# Machine-learning estimates for known or invented materials (not calculations)

ML-DFT (r2SCAN) gives TiPt₃ (P6₃/mmc) (remark: probably metallic, and in good metals electrons carry most of the heat) a minimal lattice thermal conductivity (k_min) of 0.89 W/m-K.